TlAsSe2 [Cc, monoclinic], (11-1) surface plane, from the bulk band edges by ML-r2SCAN meta-GGA -> ionisation energy 5.05 eV
perovskite VScO3, (100) surface plane, from the bulk band edges by ML-r²SCAN+U -> ionisation energy 4.59 eV